Estimated by a model fitted to DFT

Q: What does surrogate r²SCAN+rVV10 give for rhombohedral KDyS2(0001)/cubic Si(111)?
A: The work of separation (WoS) is 0.45 J/m^2.

Task: estimate the surrogate r²SCAN+rVV10 result for cubic HfMo2(100)/orthorhombic CaSnO3(100) (remark: this method failed a lab check: work of separation).
Answer: work of separation (WoS) 3.46 J/m^2

Q: What does surrogate r²SCAN+rVV10 give for Pm-3m FeNi3(111) on Fm-3m YSb(100)?
A: The work of separation (WoS) is 2.48 J/m^2.

Task: estimate the surrogate r²SCAN+rVV10 result for Fm-3m ZrN(100) on I4/mmm Sr4P2O(001) (remark: this method failed a lab check: work of separation).
Answer: work of separation (WoS) 0.91 J/m^2

Q: What does surrogate r²SCAN+rVV10 give for tetragonal Mo5Si3(100)/tetragonal TiAl3(101)?
A: The work of separation (WoS) is 3.95 J/m^2.

Q: What does surrogate r²SCAN+rVV10 give for Zr(0001) on Ta-ended TaN(10−11) (tungsten carbide structure) (remark: this method has passed no lab check, and failed one on pairs that react)?
A: The interfacial cleavage energy is 4.33 J/m^2.

Q: What does surrogate r²SCAN+rVV10 give for tetragonal NbAs(101)/trigonal La2O3(0001) (remark: this method failed a lab check: work of separation)?
A: The work of separation (WoS) is 1.42 J/m^2.

Q: What does surrogate r²SCAN+rVV10 give for P42/mnm MgF2(101) on R-3 La4Ti3O12(0001)?
A: The work of separation (WoS) is 0.91 J/m^2.

Task: estimate the surrogate r²SCAN+rVV10 result for orthorhombic Y3Ge5(001)/tetragonal Mo3B2(100).
Answer: work of separation (WoS) 3.02 J/m^2

Task: estimate the surrogate r²SCAN+rVV10 result for cubic TbMg(100)/cubic K2S(111) (remark: this method failed a lab check: work of separation).
Answer: work of separation (WoS) 0.55 J/m^2

Task: estimate the surrogate r²SCAN+rVV10 result for tetragonal RuIn3(001)/tetragonal Cu2CdSiTe4(110).
Answer: work of separation (WoS) 1.22 J/m^2

Q: What does surrogate r²SCAN+rVV10 give for W(110) (Im-3m)/cubic V(100)?
A: The work of separation (WoS) is 5.05 J/m^2.